Machine-learning estimates, not calculations

We ran ML-predicted r2SCAN+rVV10 on cubic Al(110)/rhombohedral Ba3As2O8(01-12) (remark: this method failed a lab check: work of separation) and found that its work of separation is 0.92 J/m².
We ran ML-predicted r2SCAN+rVV10 on P4/mmm FePt(100) on Pm-3m HoTl(100) and found that its work of separation is 4.38 J/m².
When hexagonal Pt2Si3(10-10)/TiO2(112) (I41/amd) is calculated with ML-predicted r2SCAN+rVV10 (remark: this method failed a lab check: work of separation), the work of separation is 1.11 J/m².
We ran ML-predicted r2SCAN+rVV10 on hexagonal Be(10-11)/tetragonal CuInSe2(110) (remark: this method failed a lab check: work of separation) and found that its work of separation is 1.26 J/m².
We ran ML-predicted r2SCAN+rVV10 on P-4m2 InGaP2(100) [zincblende (110)] on I4/mmm Sm2O2Te(103) and found that its work of separation is 0.73 J/m².
When cubic RuAl(100)/cubic Ni(100) is calculated with ML-predicted r2SCAN+rVV10, the work of separation is 4.67 J/m².
When cubic Ag(100)/hexagonal CuI(10-10) is calculated with ML-predicted r2SCAN+rVV10 (remark: this method failed a lab check: work of separation), the work of separation is 0.87 J/m².
We ran ML-predicted r2SCAN+rVV10 on hexagonal AuSn(10-10)/cubic LiF(100) (remark: this method failed a lab check: work of separation) and found that its work of separation is 0.25 J/m².
When cubic PdGa(100)/orthorhombic ZrO2(100) is calculated with ML-predicted r2SCAN+rVV10 (remark: this method failed a lab check: work of separation), the work of separation is 1.12 J/m².
When C2/m TaSb2(001) on Pbcn V2C(110) is calculated with ML-predicted r2SCAN+rVV10, the work of separation is 4.13 J/m².
We ran ML-predicted r2SCAN+rVV10 on cubic K(110)/cubic BN(100) (remark: this method failed a lab check: work of separation) and found that its work of separation is 1.88 J/m².
We ran ML-predicted r2SCAN+rVV10 on tetragonal TiAlN2(001) [rock salt (100)]/orthorhombic Ca2SiO4(100) (remark: this method failed a lab check: work of separation) and found that its work of separation is 1.09 J/m².
When orthorhombic Nb3B4(101)/orthorhombic CuSe2(010) is calculated with ML-predicted r2SCAN+rVV10, the work of separation is 3.1 J/m².
When cubic Pb(110)/cubic LiBr(100) is calculated with ML-predicted r2SCAN+rVV10 (remark: this method failed a lab check: work of separation), the work of separation is 0.28 J/m².
When tetragonal NbRu(101)/hexagonal Ti(10-11) is calculated with ML-predicted r2SCAN+rVV10, the work of separation is 4.63 J/m².
We ran ML-predicted r2SCAN+rVV10 on hexagonal Hf5Ge3(10-10)/cubic LuS(100) and found that its work of separation is 2.29 J/m².